Surrogate-model predictions

With ML-predicted r²SCAN+rVV10, we obtain for CoAl(110) deposited on BaO-ended BaSnO3(001) (remark: this method failed a lab check: a work of adhesion's change between two substrates) an interfacial work of separation of 0.8 J/m². With ML-predicted r²SCAN+rVV10, we obtain for I4/mcm TiSb2(101) on Pnma ZrGe(010) an interfacial work of separation of 2.03 J/m². Calculations on C2/m Ti8Se3(001)/Fm-3m NbN(100) with ML-predicted r²SCAN+rVV10 yield an interfacial work of separation of 2.55 J/m². Calculations on P63/mmc Ti3AlC2(0001) on P4mm PbTiO3(100) with ML-predicted r²SCAN+rVV10 (remark: this method failed a lab check: work of separation) yield an interfacial work of separation of 3.24 J/m². Calculations on P6/mmm ScB2(11-20)/C2/c SrSiO3(11-1) with ML-predicted r²SCAN+rVV10 (remark: this method failed a lab check: work of separation) yield an interfacial work of separation of 1.12 J/m². With ML-predicted r²SCAN+rVV10, we obtain for I41md NbAs(103)/P4/mmm Ca3BN3(110) (remark: this method failed a lab check: work of separation) an interfacial work of separation of 1.08 J/m². Calculations on Fm-3m Al(100) on P63/mmc K3As(10-11) with ML-predicted r²SCAN+rVV10 (remark: this method failed a lab check: work of separation) yield an interfacial work of separation of 0.51 J/m². Calculations on P6/mmm MgB2(0001)/C2/m In2Ge2O7(110) with ML-predicted r²SCAN+rVV10 (remark: this method failed a lab check: work of separation) yield an interfacial work of separation of 2.57 J/m².